Machine-learning estimates, not calculations

Compound & Functional & Remark & Work of separation [J/m²] \\
\hline
tetragonal Hf₃Si₂(110) on hexagonal CdS(11-20) & surrogate r²SCAN+rVV10 & this method failed a lab check: work of separation & 2.75 \\
tetragonal YB₄(100) on cubic AlAs(111)B & surrogate r²SCAN+rVV10 & this method failed a lab check: work of separation & 2.13 \\
P6/mmm ThIr5(10-10) on P63/mmc Ti(0001) & surrogate r²SCAN+rVV10 & - & 6.09 \\
cubic YP(100) on rhombohedral Al₂O₃(0001) & surrogate r²SCAN+rVV10 & this method failed a lab check: work of separation & 1.43 \\
R-3 CaSnO3(0001) on R-3c Cr2O3(01-12) & surrogate r²SCAN+rVV10 & - & 1.14 \\
La(111) on N-ended Ta2N(0001) (ε-Fe2N structure) & surrogate r²SCAN+rVV10 & this method has passed no lab check, and failed one on pairs that react & 3.12 \\
hexagonal Zr₃Al₃C₅(0001) on rhombohedral RbHoS₂(0001) & surrogate r²SCAN+rVV10 & this method failed a lab check: work of separation & 0.3 \\
Sb(0001) on a HfSiO₄(101) substrate & surrogate r²SCAN+rVV10 & this method failed a lab check: a work of adhesion's change between two substrates & 0.45 \\